Surrogate-model predictions

estimated hybrid DFT (HSE06) predicts that diffusion of Ge-site Cd via Ge vacancies in diamond-cubic Ge (+2 charge state) has a migration barrier of 1.08 eV.
ML-hybrid DFT (HSE06) gives the (Si_In–Ti_In) defect complex in CuAu-I ordered InGaAs2 (chemically ordered alloy) a binding energy for neutral pair from neutral constituents (positive means attraction) of -0.31 eV.
ML-predicted DFT (r2SCAN) predicts that interstitial Sb (Sb_i) diffusion in orthorhombic YF3 (+1 charge state) has a migration barrier of 0.87 eV.
ML-predicted hybrid DFT (HSE06) gives the (As_O–Fe_Hf) defect complex in hafnon (HfSiO4) a binding energy for As_O³⁺ + Fe_Hf⁻ → (As_O–Fe_Hf)²⁺ (positive means attraction) of 3 eV.
surrogate hybrid DFT (HSE06) predicts that interstitial Sn (Sn_i) diffusion in rhombohedral YOF (+2 charge state) has a migration barrier of 1.71 eV.
surrogate hybrid DFT (HSE06) predicts that the (As_Al–Si_Al) defect complex in w-AlN (remark: shallow levels aren't counted) has a charge-state transition level (3+/+) referenced to the VBM of 2.47 eV.
estimated hybrid DFT (HSE06) gives La on B's site next to Zn on B's site in h-BN in P63/mmc a binding energy for La_B⁺ + Zn_B⁰ → (La_B–Zn_B)⁺ (positive means attraction) of 1.53 eV.
ML-hybrid DFT (HSE06) predicts that Lu on Ga's site next to interstitial Li in zinc-blende GaAs in F-43m has a binding energy for EF at the VBM (positive means attraction) of 0.09 eV.
estimated DFT (r2SCAN) gives diffusion of Si-site Pt via Si vacancies in C54 TiSi2 a migration barrier of 1.37 eV.
ML-hybrid DFT (HSE06) gives the (Sn_Si–Cr_i) defect complex in β-Si3N4 (remark: shallow levels aren't counted) a charge-state transition level (2+/+) referenced to the VBM of 1.33 eV.
ML-DFT (r2SCAN) predicts that Al migration by the interstitial mechanism in ZnS in F-43m (zinc-blende, charge -1) has a migration barrier of 1.03 eV.
ML-estimated hybrid DFT (HSE06) gives Bi on Si's site next to a vacancy of Si in 4H-SiC in P63mc a binding energy for Bi_Si⁻ + V_Si²⁻ → (Bi_Si–V_Si)³⁻ (positive means attraction) of 1.59 eV.
ML-estimated hybrid DFT (HSE06) predicts that As on C's site next to interstitial Ni in C in Fd-3m has a binding energy for EF at midgap (positive means attraction) of 0.2 eV.
ML-predicted hybrid DFT (HSE06) predicts that the (W_Hf–Be_i) defect complex in monoclinic HfO2 has a binding energy for W_Hf⁺ + Be_i²⁺ → (W_Hf–Be_i)³⁺ (positive means attraction) of -0.22 eV.
estimated DFT (r2SCAN) predicts that interstitial Co (Co_i) diffusion in zinc-blende ZnSe (+1 charge state) has a migration barrier of 0.53 eV.
ML-predicted hybrid DFT (HSE06) predicts that the (La_Mg–Ti_Mg) defect complex in MgO in Fm-3m (remark: shallow levels aren't counted) has a charge-state transition level (3+/2+) referenced to the VBM of 2.68 eV.
ML-estimated hybrid DFT (HSE06) gives interstitial C next to interstitial H in wurtzite GaN in P63mc (remark: shallow levels aren't counted) a charge-state transition level (+/0) referenced to the VBM of 2.12 eV.
ML-predicted hybrid DFT (HSE06) predicts that the (Cu_La–Si_Al) defect complex in rhombohedral LaAlO3 in R-3c (remark: shallow levels aren't counted) has an acceptor ionization energy (0/-) of 1.57 eV.
ML-estimated hybrid DFT (HSE06) predicts that the (As_Ga–Si_Sb) defect complex in zinc-blende GaSb in F-43m (remark: shallow levels aren't counted) has a charge-state transition level (+/0) referenced to the VBM of 0.52 eV.
ML-predicted DFT (r2SCAN) predicts that interstitial Ge (Ge_i) diffusion in orthorhombic Si2N2O (+1 charge state) has a migration barrier of 0.7 eV.
ML-estimated hybrid DFT (HSE06) gives the (Sb_Si–F_i) defect complex in α-quartz SiO2 in P3221 a binding energy for neutral pair from neutral constituents (positive means attraction) of 4.85 eV.
ML-predicted hybrid DFT (HSE06) gives the (Ag_Si–Ga_Si) defect complex in Si-I (remark: shallow levels aren't counted) a charge-state transition level (+/0) referenced to the VBM of 0.12 eV.
ML-estimated hybrid DFT (HSE06) predicts that the (V_Ga–V_In) defect complex in InGaZnO4 in P2/m (chemically ordered alloy) (remark: shallow levels aren't counted) has a charge-state transition level (0/2-) referenced to the VBM of 1.48 eV.
estimated hybrid DFT (HSE06) predicts that Mo on Ga's site next to Nb on Ga's site in β-Ga2O3 in C2/m has a binding energy for Mo_Ga⁰ + Nb_Ga⁺ → (Mo_Ga–Nb_Ga)⁺ (positive means attraction) of 0.21 eV.
ML-estimated hybrid DFT (HSE06) gives the (Zn_Al–Be_i) defect complex in α-Al2O3 in R-3c a binding energy for Zn_Al⁻ + Be_i²⁺ → (Zn_Al–Be_i)⁺ (positive means attraction) of 1.36 eV.
estimated hybrid DFT (HSE06) predicts that Cd on Sn's site next to interstitial Na in rutile SnO2 in P42/mnm has a binding energy for EF at the CBM (positive means attraction) of 1.22 eV.
surrogate hybrid DFT (HSE06) predicts that the (Ga_As–Y_B) defect complex in zinc-blende BAs has a binding energy for EF at midgap (positive means attraction) of 0.16 eV.
ML-estimated hybrid DFT (HSE06) predicts that the (N_O–Sr_Ti) defect complex in anatase TiO2 in I41/amd (remark: shallow levels aren't counted) has a charge-state transition level (5+/3+) referenced to the VBM of 1.74 eV.
ML-predicted hybrid DFT (HSE06) predicts that the (C_O–V_Cu) defect complex in cuprite Cu2O has a binding energy for EF at midgap (positive means attraction) of 0.42 eV.
surrogate hybrid DFT (HSE06) gives the (Cl_O–P_O) defect complex in wurtzite ZnO a binding energy for EF at the CBM (positive means attraction) of 0.46 eV.
ML-predicted hybrid DFT (HSE06) predicts that the (Be_In–Sr_In) defect complex in bixbyite In2O3 (remark: shallow levels aren't counted) has a donor ionization energy (+/0) of 1.89 eV.
ML-estimated hybrid DFT (HSE06) gives Cl on O's site next to Si on O's site in rutile GeO2 in P42/mnm (remark: shallow levels aren't counted) a charge-state transition level (3+/+) referenced to the VBM of 1.72 eV.